Values estimated by a neural network (not first-principles results):

1. LiMgCuZn (space group F-43m), (110) surface: ML-DFT-r2SCAN work function Φ 3.81 eV
2. Ni3Sn6Pb (space group #47): ML-DFT-r2SCAN modulus of rigidity 29.3 GPa
3. Na2IrN (space group #63), neutral nitrogen-site vacancy, N-rich: ML-DFT-r2SCAN formation energy 2.55 eV
4. TmSc2Ti3Ru4Au2 (space group #11): ML-DFT-r2SCAN (remark: 4f levels left out) estimated band gap 0.00 eV
5. CaY2Al6Cd3O16 (space group #2): ML-HSE06 with spin-orbit coupling where it matters, over all directions electron effective mass 0.45 m0
6. CrTi3O8 (space group #47), migration of the oxygen interstitial, path: the easiest: ML-r²SCAN on a learned potential's paths diffusion barrier 0.77 eV
7. CsRb2TlNd4Te8 (space group #12), temperature: 300: ML-r²SCAN+rVV10 isotopically pure average lattice thermal conductivity at 300 K (r2SCAN, BTE) 0.77 W/(m·K)
8. Fr3Y3Sn5Te10S (space group #2): ML-r²SCAN+rVV10 E_form -1.04 eV atom⁻¹
9. BaO (space group P63/mmc), Rh on O's site: ML-DD-RSH-CAM (remark: further charges may be stable) ε(-/0) − E_v 3.62 eV
10. 48.1Nb2O5-34.1ZrO2-17.8HfO2 glass (mol%): ML-r²SCAN+rVV10 (remark: a learned potential made the glass) density 5.10 g/cm³
11. YLF (101) (scheelite structure)/calcium (111) interface: ML-r²SCAN+rVV10 with HSE06 band edges barrier height Φ_Bn 2.10 eV
12. ordered ZnSe0.25S0.75(100) slab (space group #215): ML-r²SCAN+rVV10 ionization energy 5.88 eV
13. Ga5Rh4 (space group I4/mmm), (103) surface: ML-DFT-r2SCAN surface energy γ 1.34 J/m2
14. RbCaH3 (rubidium calcium hydride) (space group #108): ML-r²SCAN+rVV10 electron effective mass 0.69 m0
15. TbScAs6Se12 (space group #11): ML-DFT-HSE06 (remark: 4f levels left out) estimated band gap 1.10 eV
16. R-3m Sb(0001) on R-3m TlBiTe2(10-14): ML-r²SCAN+rVV10 (remark: this method failed a lab check) work of separation (WoS) 0.41 J/m2
17. VNi7As2 (space group #139): ML-DFT-r2SCAN E_form -0.19 eV atom⁻¹
18. single-layer WSSe (S side down) on an iridium (111) electrode: ML-r²SCAN+rVV10 with HSE06 band edges (remark: this method failed a lab check) barrier height Φ_Bn 0.75 eV
19. FrCsS (space group P63/mmc): ML-DFT-HSE06 estimated band gap 2.78 eV
20. TaAsF10 (space group #2): ML-r²SCAN+rVV10 estimated band gap 6.20 eV
21. crystalline CuW on amorphous HfO2 with 4.5 O/nm² between them: ML-DFT-r2SCAN (remark: a learned potential made the glass) unrelaxed work of separation 2.93 J/m2
22. Mg2LaOsO6 (space group Pnma): ML-DFT-r2SCAN electron effective mass 3.8 m0
23. Li2BeGeO4 (space group #2): ML-r²SCAN+rVV10 E_form -2.39 eV atom⁻¹
24. germanium dioxide (0001) (quartz structure)/zinc (0001) interface: ML-r²SCAN+rVV10 (remark: this method failed a lab check) interfacial cleavage energy 0.33 J/m2